Machine-learning estimates, not calculations

| crystal | space group | system | theory | remark | result |
|---|---|---|---|---|---|
| bixbyite In2O3 | - | substitutional Ca on the In site and one S atom in place of a host O atom on neighbouring sites | estimated HSE06 | - | complex binding energy with E_F at the conduction band's bottom 0.06 eV |
| α-Al2O3 | - | Ga_O substitutional defect paired with Sn substituting for Al at nearest-neighbour distance | ML-HSE06 | shallow levels aren't counted | thermodynamic 0/-1 level above the valence band 5.47 eV |
| zinc-blende InP | - | complex of one Mn atom in an interstitial position and a single P atom replacing In at nearest-neighbour separation | estimated HSE06 | - | binding energy (positive if they attract) (Fermi level at mid-gap) 0.53 eV |
| HfO2 | Pca21 | single Li atom replacing Hf immediately neighbouring an extra Co atom between lattice sites | surrogate HSE06 | - | defect-pair binding energy for Li_Hf(-3) + Co_i(0) → Li_Hf–Co_i(-3) 0.97 eV |
| 4H-SiC | - | complex of an In_C substitution and a C_i interstitial | ML-predicted HSE06 | shallow levels aren't counted | E(+2/+1) − E_VBM 0.84 eV |
| HfZrO4 | Pc | first-neighbour pair formed by the Si_Hf substitutional defect and the Na-on-Zr substitution, an ordered alloy | estimated HSE06 | shallow levels aren't counted | 0/-1 transition level relative to the CBM (downward) 4.55 eV |
| zinc-blende GaAs | - | interstitial H atom with Hf substituting for Ga as its nearest neighbour | ML-predicted HSE06 | - | binding energy when E_F lies at mid-gap 0.39 eV |
| MgO | Fm-3m | K_Mg-Na_i complex | ML-HSE06 | - | charge-conserving binding energy for K_Mg(0) + Na_i(+1) → K_Mg–Na_i(+1) 0.2 eV |
| 2H-MoS2 | P63/mmc | Nb atom occupying a Mo site next to a Si_Mo substitution | surrogate HSE06 | - | binding energy at E_F = mid-gap -0.38 eV |
| germanium | - | mobile interstitial Au [+1] | ML-r2SCAN | - | diffusion barrier 0.18 eV |
| Y2O3 | - | Co atom at an interstitial site with charge +3, bixbyite | ML-estimated r2SCAN | - | diffusion barrier 1.79 eV |
| GeO2 | P42/mnm | N(O) diffusing via V(O) carrying total charge -1, rutile | ML-estimated r2SCAN | - | diffusion barrier 3.65 eV |
| sinoite (Si2N2O) | - | complex of a single F atom replacing N and one S atom in place of a host O atom at nearest-neighbour separation | ML-predicted HSE06 | - | binding energy (positive if they attract) (F_N(+2) + S_O(0) → F_N–S_O(+2)) 0.48 eV |
| α-quartz SiO2 | - | H_i interstitial beside Zn on the Si site | ML-estimated HSE06 | shallow levels aren't counted | ε(-1/-3) referenced to the valence band edge 7.5 eV |
| bulk 2H-WS2 | - | interstitial Ni next to F at a site normally held by S | ML-predicted HSE06 | shallow levels aren't counted | transition level below conduction band (0/-1) 0.21 eV |
| bulk hexagonal BN | - | Hf on B's site next to S on N's site | ML-predicted HSE06 | - | energy gain upon Hf_B(-1) + S_N(0) → Hf_B–S_N(-1) 1.77 eV |